According to ML-r2SCAN+rVV10, F-43m GaAs(110) on Pmc21 ScAlN2(110) [wurtzite (10-10)], fit 2 has an interface dipole Δ of 1.86 eV.
At the ML-r2SCAN+rVV10 level, a film of monoclinic Ca3V2O8(100) on tetragonal ZrO2(100), coincidence cell 3 shows an interface dipole Δ of 0.22 eV.
At the ML-r2SCAN+rVV10 level, a film of orthorhombic Cu3Al(100) on cubic CdSe(110) shows an interface dipole Δ of 0.29 eV.
At the ML-r2SCAN+rVV10 level, a film of orthorhombic Cu2ZnSiS4(010) on tetragonal ZrO2(001) shows an interface dipole Δ of 0.14 eV.